Machine-learning estimates, not calculations

ML-predicted HSE06 gives one O atom in place of a host Si atom immediately neighbouring an interstitial Fe atom in 4H-SiC a fixed-charge binding energy for O_Si(-1) + Fe_i(0) → O_Si–Fe_i(-1) of 2.54 eV.

ML-predicted HSE06 predicts that Ta on Hf's site next to W on Hf's site in monoclinic HfO2 (remark: shallow levels aren't counted) has a transition level for 0/-1 relative to the VBM of 4.85 eV.

estimated HSE06 predicts that an O interstitial beside a Li interstitial in α-Al2O3 has a binding energy (positive if they attract) (between neutral defects) of 4.4 eV.

estimated HSE06 gives the Cd_Ga-Y_Ga pair in wurtzite GaN a binding energy (positive if they attract) (Cd_Ga(-1) + Y_Ga(0) → Cd_Ga–Y_Ga(-1)) of 0.01 eV.

ML-HSE06 gives the first-neighbour pair formed by the Cr interstitial and the F interstitial in silicon a binding energy at E_F = mid-gap of 0.59 eV.

ML-HSE06 predicts that Li on Zr's site next to Zn on Hf's site in Hf0.5Zr0.5O2 in hafnia's polar orthorhombic form, with Hf and Zr in alternate (001) planes (remark: shallow levels aren't counted) has a position of the 0/-1 level above the VBM of 1.02 eV.

ML-estimated HSE06 gives interstitial Cu next to interstitial vanadium (V, which isn't a vacancy) in α-quartz SiO2 [P3221] a binding energy Eb (Cu_i^{•} + vanadium_i^{••} → (Cu_i–vanadium_i)^{•••}, energy cost of separating the pair) of -1.42 eV.

ML-predicted HSE06 predicts that the Ta_Zr substitutional defect adjacent to Se substituting for O in monoclinic ZrO2 has a E_B (neutral) of 0.3 eV.